All values below are estimates from a machine-learned model of what the named method would give, not calculations or measurements. Some random noise has been added.

The short answer is that the ML-estimated r2SCAN relaxed adhesion energy (work per area to split the interface, minimized over which surface keeps the impurity) for Co(0001) on HfO2(111) (baddeleyite structure) with 1.4e15 Cl atoms per square centimetre trapped beneath the film (remark: not checked against measurements) is 0.44 J/m².
This section concerns corundum-type Al2O3(11-20) coated with Ta(110), with 7.0 atoms/nm² of O at the boundary (remark: this method failed a lab check: a work of adhesion's change between two substrates), whose work of adhesion (energy per area to part the interface into relaxed surfaces, leaving the impurity where the energy is lower) in ML-estimated r2SCAN+rVV10 is about 2.81 J/m2.
Based on ML-estimated r2SCAN, the relaxed interfacial work of separation for Rh(111) bonded to monoclinic tungsten trioxide-type WO3(010) with a sheet density of 5.4e14 Zr atoms per cm² in between (remark: not checked against measurements) is estimated at 2.2 J/m2.
The ML-estimated r2SCAN result for the relaxed separation work (lower of the values for leaving the impurity on the film or on the substrate) of a film of Cr(110) on scheelite-type PbWO4(101) with N at 2.8 atoms per nm² at the interface (remark: not checked against measurements) is about 0.56 J/m².
For the work of separation for baddeleyite-type ZrO2(111) coated with In(101), with 1.1e15 atoms/cm² of N at the boundary (remark: this method failed a lab check: a work of adhesion's change between two substrates), the ML-estimated r2SCAN+rVV10 value is 0.6 J/m².
